Predictions of a model fitted to DFT for possibly hypothetical materials (not first-principles results).

ML-r2SCAN with hybrid band edges predicts that amorphous B0.7Y0.3O1.5 on top of GaN (remark: a learned potential made the glass; this method failed a lab check) has an electron barrier height of 3.38 eV.
ML-r2SCAN with hybrid band edges gives amorphous Ga0.6B0.4O1.5 on top of SiGe3 (remark: a learned potential made the glass; this method failed a lab check) an electron barrier height of 1.12 eV.
ML-r2SCAN with hybrid band edges gives amorphous B2S3 on top of MoSe2 monolayer (remark: a learned potential made the glass; this method failed a lab check) an electron barrier height of 1.53 eV.
ML-r2SCAN with hybrid band edges gives amorphous Sc0.6Zr0.4O1.46N0.16 on top of 4H-SiC (remark: a learned potential made the glass; this method failed a lab check) an electron barrier height of 0.25 eV.